Q: What does ML-HSE give for RhRb$_2$S$_2$ [Immm, #71]?
A: The ε$_∞$ is 5.01.

Q: What does ML-r²SCAN and r²SCAN+rVV10 give for Ba2CaSnS4 [P2/m]?
A: The ε$_∞$ is 5.96.

Task: estimate the ML-r²SCAN result for Ga2TiSe5 [P21].
Answer: ε$_∞$ 8.5

Q: What does ML-r²SCAN give for CrAl$_6$Cd$_4$O$_{16}$ [I-4, #82]?
A: The ε$_∞$ is 3.11.

Task: estimate the ML-r²SCAN result for Sr3Nb2O8 [R-3m].
Answer: ion-clamped dielectric constant (r²SCAN) 3.44

Task: estimate the ML-r²SCAN and r²SCAN+rVV10 result for C$_{10}$H$_9$NO$_6$Zn [P1, #1].
Answer: ε$_∞$ 2.79

Q: What does ML-r²SCAN give for Ca3Ag3Se2SF3 [P4]?
A: The ion-clamped dielectric constant (r²SCAN) is 5.39.

Q: What does ML-r²SCAN give for Cu$_2$Ga$_2$Lu$_2$Se$_9$ [Cmc2$_1$, #36]?
A: The ε$_∞$ is 9.8.

Task: estimate the ML-HSE result for Fe$_6$MnSr$_7$F$_{34}$ [C2/m, #12].
Answer: ε$_∞$ 2.27

Q: What does ML-r²SCAN and PBEsol+U give for Sr6Mn(CN2)2N3 [P-1]?
A: The ε$_∞$ is 6.26.

Q: What does ML-r²SCANh give for In$_3$Zn$_4$Mg$_2$As$_3$Se$_{15}$ [P-1, #2]?
A: The ε$_∞$ is 7.09.

Task: estimate the ML-r²SCAN+U and HSE06 result for Cr$_2$CaO$_4$ [Fd-3m, #227].
Answer: ε$_∞$ 3.99